compound & space group & case & functional & remark & result \\
\hline
ThMoS$_{4}$ & Cmm2 & point defect Nb$_\text{Th}$, at the chemical potential limit most favorable to the defect & ML-r2SCAN+rVV10 with HSE06 band edges & further charges may be stable & formation energy ΔE$_{f}$ with the Fermi level at the center of the bandgap 1.50 eV \\
SrMgAs$_{3}$O$_{2}$N$_{5}$ & P2$_{1}$/c & point defect O$_\text{N}$, at the chemical potential limit most favorable to the defect & ML-r2SCAN with HSE06 band edges & further charges may be stable & formation energy ΔE$_{f}$ with the Fermi level at the center of the bandgap 1.39 eV \\
AgBi$_{4}$F$_{13}$ & I$\bar{4}$ & point defect O$_\text{F}$, at the chemical potential limit most favorable to the defect & ML-r2SCAN with HSE06 band edges & further charges may be stable & formation energy ΔE$_{f}$ with the Fermi level at the center of the bandgap 0.20 eV \\
LaNbO4 & C2/c & F on O's site, in the growth that favours it most & ML-r2SCAN with HSE06 band edges & further charges may be stable & formation energy ΔE$_{f}$ with the Fermi level at the center of the bandgap -0.45 eV \\
Ba$_{2}$VN$_{3}$ & Cmce & point defect K$_\text{Ba}$, at the chemical potential limit most favorable to the defect & ML-r2SCAN with HSE06 band edges & further charges may be stable & formation energy ΔE$_{f}$ with the Fermi level at the center of the bandgap 0.38 eV \\
1:2 ordered perovskite barium magnesium niobate & - & point defect Tm$_\text{Ba}$, at the chemical potential limit most favorable to the defect & ML-r2SCAN with HSE06 band edges & further charges may be stable & formation energy ΔE$_{f}$ with the Fermi level at the center of the bandgap 0.01 eV \\
silver aluminum selenide & I$\bar{4}$2d & point defect Mg$_\text{Al}$, at the chemical potential limit most favorable to the defect & ML-r2SCAN+rVV10 with HSE06 band edges & further charges may be stable & formation energy ΔE$_{f}$ with the Fermi level at the center of the bandgap 0.20 eV \\
Sr$_{2}$Zn$_{2}$O$_{2}$SeS & P3m1 & point defect N$_\text{Se}$, at the chemical potential limit most favorable to the defect & ML-r2SCAN with HSE06 band edges & further charges may be stable & formation energy ΔE$_{f}$ with the Fermi level at the center of the bandgap 2.11 eV \\
BaB$_{2}$S$_{4}$ & Pbcn & point defect Ba$_\text{i}$, at the chemical potential limit most favorable to the defect & ML-r2SCAN with HSE06 band edges & further charges may be stable & formation energy ΔE$_{f}$ with the Fermi level at the center of the bandgap 4.25 eV \\
ordered Al$_{2}$CSe$_{0.5}$S$_{0.5}$ & I$\bar{4}$ & point defect H$_\text{i}$, at the chemical potential limit most favorable to the defect & ML-r2SCAN with HSE06 band edges & further charges may be stable & formation energy ΔE$_{f}$ with the Fermi level at the center of the bandgap 0.85 eV \\
C$_{3}$H$_{5}$N$_{3}$O$_{8}$ & Cmc2$_{1}$ & point defect v$_\text{O}$, at the chemical potential limit most favorable to the defect & ML-r2SCAN with HSE06 band edges & further charges may be stable & formation energy ΔE$_{f}$ with the Fermi level at the center of the bandgap 0.92 eV \\
La$_{3}$CuSiS$_{7}$ & P6$_{3}$ & point defect v$_\text{Si}$, at the chemical potential limit most favorable to the defect & ML-r2SCAN with HSE06 band edges & further charges may be stable & formation energy ΔE$_{f}$ with the Fermi level at the center of the bandgap 2.14 eV \\
ordered ZnSe$_{0.875}$S$_{0.125}$ & F$\bar{4}$3m & point defect As$_\text{Se}$ & an ML model of the study of a defect (r2SCAN, against HSE06's band edges) & further charges may be stable & defect formation energy E$_{f}$ (E$_{F}$ at midgap, most favorable chemical potentials) 0.53 eV \\
Hg2ZnBeTe4 & I-42m & Zn on Hg's site, in the growth that favours it most & ML-r2SCAN+rVV10 with HSE06 band edges & further charges may be stable & formation energy ΔE$_{f}$ with the Fermi level at the center of the bandgap -0.03 eV \\
Rb$_{2}$KScF$_{6}$ & Fm$\bar{3}$m & point defect H$_\text{i}$, at the chemical potential limit most favorable to the defect & ML-r2SCAN with HSE06 band edges & further charges may be stable & formation energy ΔE$_{f}$ with the Fermi level at the center of the bandgap 1.37 eV \\
ZnBeTe$_{2}$ & Pmn2$_{1}$ & point defect H$_\text{i}$, at the chemical potential limit most favorable to the defect & ML-r2SCAN+rVV10 with HSE06 band edges & further charges may be stable & formation energy ΔE$_{f}$ with the Fermi level at the center of the bandgap 1.28 eV \\
orthorhombic dicalcium germanide & - & point defect Sb$_\text{Ge}$, at the chemical potential limit most favorable to the defect & ML-r2SCAN with HSE06 band edges & further charges may be stable & formation energy ΔE$_{f}$ with the Fermi level at the center of the bandgap 0.11 eV \\
K$_{4}$Li$_{2}$In$_{2}$GeAs$_{5}$ & P$\bar{1}$ & point defect v$_\text{As}$, at the chemical potential limit most favorable to the defect & ML-r2SCAN with HSE06 band edges & further charges may be stable & formation energy ΔE$_{f}$ with the Fermi level at the center of the bandgap 1.00 eV \\
AgZn$_{3}$InS$_{5}$ & P1 & point defect Ag$_\text{Zn}$, at the chemical potential limit most favorable to the defect & ML-r2SCAN with HSE06 band edges & further charges may be stable & formation energy ΔE$_{f}$ with the Fermi level at the center of the bandgap 0.16 eV \\
ordered Na$_{1.5}$Li$_{0.5}$HfS$_{3}$ & C2/m & point defect O$_\text{Hf}$ & an ML model of the study of a defect (r2SCAN, against HSE06's band edges) & further charges may be stable & defect formation energy E$_{f}$ (E$_{F}$ at midgap, most favorable chemical potentials) 3.13 eV \\
Ac$_{2}$MgHfSe$_{6}$ & P2$_{1}$/c & point defect Cr$_\text{Se}$, at the chemical potential limit most favorable to the defect & ML-r2SCAN+rVV10 with HSE06 band edges & further charges may be stable & formation energy ΔE$_{f}$ with the Fermi level at the center of the bandgap 2.30 eV \\
MgCd$_{2}$Se$_{3}$ & Cc & point defect Se$_\text{Cd}$, at the chemical potential limit most favorable to the defect & ML-r2SCAN+rVV10 with HSE06 band edges & further charges may be stable & formation energy ΔE$_{f}$ with the Fermi level at the center of the bandgap 1.75 eV \\
ordered Hg$_{0.25}$Cd$_{0.75}$Te & I$\bar{4}$2m & point defect H$_\text{i}$, at the chemical potential limit most favorable to the defect & ML-r2SCAN+rVV10 with HSE06 band edges & further charges may be stable & formation energy ΔE$_{f}$ with the Fermi level at the center of the bandgap 1.64 eV \\
ordered CuIn$_{0.5}$Al$_{0.5}$Te$_{2}$ & I$\bar{4}$ & point defect Au$_\text{Cu}$ & an ML model of the study of a defect (r2SCAN+rVV10, against HSE06's band edges) & further charges may be stable & defect formation energy E$_{f}$ (E$_{F}$ at midgap, most favorable chemical potentials) 0.26 eV \\